LaSe/CdS (10$\bar{1}$0); ML-DFT-r2SCAN; γ$_{int}$ -0.87 J m⁻²
Lu$_{3}$SbO$_{6}$ in C2/c; ML-DFT-HSE06; predicted energy band gap 3.35 eV
Mg6CdAlSbTe7 in Pmn21; ML-r²SCAN+rVV10; ΔH$_{f}$ -0.83 eV atom⁻¹
MgAl$_{3}$Ga$_{3}$Se$_{11}$ in P$\bar{1}$; ML-r²SCAN+rVV10; predicted energy band gap 1.26 eV
BaNb4Ru8 in I4/mmm; ML-DFT-r2SCAN; bulk modulus 179 GPa
Ca$_{14}$HfBi$_{4}$SN$_{5}$ in P$\bar{3}$1m; ML-r²SCAN+rVV10; predicted energy band gap 0.00 eV
Sc4Ru3Ag in P4/mmm; ML-DFT-r2SCAN; free-carrier plasma frequency 4.82 eV
Pnma Co$_{2}$Si (100)/P$\bar{3}$m1 SrZn$_{2}$P$_{2}$ (10$\bar{1}$1); ML-r²SCAN+rVV10 with HSE06 band edges (remark: this method failed a lab check); E$_{c}$ − E$_{F}$ at the interface 0.66 eV
Pt$_{4}$CuSb$_{3}$ in C2/m, one platinum and one copper atom with their lattice sites swapped, charge: 0; ML-DFT-r2SCAN; total energy change on exchanging the positions of two nearby atoms 0.60 eV
Fd$\bar{3}$m LuRh$_{2}$ (110)/F$\bar{4}$3m GaSb (110); ML-r²SCAN+rVV10 with HSE06 band edges (remark: this method failed a lab check); E$_{c}$ − E$_{F}$ at the interface 0.51 eV
a-Si30.2Y5.6Al4O31.3N28.9; ML-DFT-r2SCAN (remark: a learned potential made the glass); static dielectric constant 8.7
Ni(OH)$_{2}$ in bilayer form; ML-r²SCAN+rVV10 (remark: this method failed a lab check); work of adhesion (W$_{ad}$) 0.643 J m⁻²
amorphous Mo50B38W12; ML-DFT-r2SCAN (remark: a learned potential made the glass); formation energy relative to the pure elements -0.04 eV atom⁻¹
Co$_{3}$Sr$_{2}$Ge$_{5}$ in Ibam, (021) surface plane; ML-DFT-r2SCAN; workfunction 3.60 eV
a-Al$_{0.5}$Si$_{0.5}$N$_{1.17}$ deposited on 1L WSe$_{2}$; ML-r²SCAN with hybrid band edges (remark: a learned potential made the glass; this method failed a lab check); electron injection barrier 1.06 eV
TiN(001) on Al2SiO5(001) (andalusite structure); ML-r²SCAN+rVV10 (remark: this method failed a lab check); separation work 1.13 J m⁻²
Ni$_{5}$Ga$_{3}$/SiGe (001); ML-r²SCAN with HSE06 band edges (remark: this method failed a lab check); E$_{c}$ − E$_{F}$ at the interface 0.68 eV
a-Si$_{0.51}$Ti$_{0.49}$O$_{0.938}$N$_{0.708}$; ML-r²SCAN+rVV10 (remark: a learned potential made the glass); formation energy relative to the pure elements -2.27 eV atom⁻¹
Mg2GeO4 in Fd-3m, O vacancy, in the growth that favours it most; ML-r²SCAN with HSE06 band edges (remark: further charges may be stable); defect formation energy with E$_{F}$ halfway between the VBM and CBM 1.84 eV
Cs$_{2}$SO$_{3}$ in P$\bar{3}$m1, (0001) surface plane; ML-r²SCAN+rVV10; ionization potential (IP) 3.68 eV
AlIn/a-HfO$_{2}$, with 2 O/nm² at the interface; ML-DFT-r2SCAN (remark: a learned potential made the glass; this method failed a lab check); eWF 3.71 eV
YRhGe$_{3}$ in P2/m, neutral germanium vacancy, Ge-rich; ML-DFT-r2SCAN; defect formation energy 1.12 eV
Sc$_{3}$SeO$_{3}$ in I4$_{1}$32, one oxygen and one selenium atom with their lattice sites swapped, charge: 0; ML-DFT-r2SCAN; total energy change on exchanging the positions of two nearby atoms 2.21 eV
amorphous Ni60Al29Zr11 oxide; ML-r²SCAN with HSE06's shift (remark: a learned potential made the glass; this method failed a lab check); predicted Tauc band gap 4.44 eV